# Machine-learning estimates

Ca2MgAsP (P4/mmm)
functional: ML-r2SCAN meta-GGA
DOS at the Fermi level: 0.0175 per eV per atom

Cu4Ir (I4/m)
functional: ML-r2SCAN meta-GGA
DOS at the Fermi level: 0.517 per eV per atom